These calculated values have been blurred a little, so none is exact

When Ga in interstitial configuration in charge state +1 in hafnon, HfSiO4 is calculated with approximate HSE06, the activation energy for migration (along [0 0 1]) is 0.5 eV.
When interstitial H in Ta (Im-3m) (bcc) is calculated with approximate r2SCAN, the activation energy for migration (in all three dimensions) is 0.12 eV.
We ran approximate r2SCAN on the interstitial Mg atom [+2] in SnO (P4/nmm) (tetragonal) (remark: r2SCAN's barrier changed by +0.50 eV from the smaller supercell to the larger, so it may not be converged in the cell's size) and found that its energy barrier for diffusion (excluding formation) (in all three dimensions) is 1.2 eV.
We ran approximate r2SCAN on P migration by the vacancy mechanism in CdTe (F-43m) (zinc-blende, on Te's site, paired with a vacancy of Te, charge +1) and found that its diffusion barrier (in all three dimensions) is 1.83 eV.
When substitutional C on the O sublattice diffusing with a O vacancy carrying total charge -2 in HfO2 (polar orthorhombic) is calculated with approximate HSE06, the energy barrier for diffusion (excluding formation) (along [0 0 1]) is 2.63 eV.
We ran approximate HSE06 on Si in interstitial configuration [+2] in zinc-blende GaSb and found that its hopping barrier for long-range diffusion (in all three dimensions) is 1.27 eV.
We ran approximate HSE06 on the +4 state of Sn atom at an interstitial site in GaN (P63mc) (wurtzite) (remark: In r2SCAN a form with the displaced host atom further from the guest, or the host further rearranged, lies up to 0.5 eV below the lowest compact form) and found that its diffusion barrier (within the (0 0 1) plane) is 1.9 eV.
When the Co interstitial [+2] in rutile GeO2 (unpaired electrons: 1) is calculated with approximate HSE06 (remark: By the program's test, r2SCAN's top is a crossing of two electronic states, and not a smooth saddle; If the spin changes on the way, to 3 unpaired electrons, the barrier in r2SCAN could be as low as 0.66 eV; If the spin changes on the way, to 3 unpaired electrons, the barrier in HSE06 could be as low as 0.41 eV), the kinetic barrier to long-range diffusion (along [0 0 1]) is 1.79 eV.
When vacancy-mediated Fe_Al (V_Al partner) with charge -3 in AlN (wurtzite, unpaired electrons: 5) is calculated with approximate r2SCAN, the activation energy for migration (within the (0 0 1) plane) is 2.09 eV.
When interstitially diffusing He [0] in Y2O3 (bixbyite) is calculated with approximate HSE06, the energy barrier for diffusion (excluding formation) (in all three dimensions) is 1.23 eV.
We ran approximate r2SCAN on tantalum migration by the vacancy mechanism in W (Im-3m) (bcc, on W's site, paired with a vacancy of W) and found that its migration barrier (in all three dimensions) is 1.93 eV.
When interstitial Ga atoms in charge state +3 in BeO (P63mc) (wurtzite) is calculated with approximate HSE06, the migration barrier (within the (0 0 1) plane) is 1.85 eV.
We ran approximate HSE06 on the Ge interstitial, q = +2 in C (Fd-3m) (diamond-cubic) and found that its migration barrier (in all three dimensions) is 5.3 eV.
We ran approximate r2SCAN on Cl interstitial, q = -1 in rhombohedral LiTaO3 (remark: In r2SCAN another form that isn't compact lies up to 0.3 eV below the one that the barrier counts from) and found that its rate-limiting migration barrier (in all three dimensions) is 0.79 eV.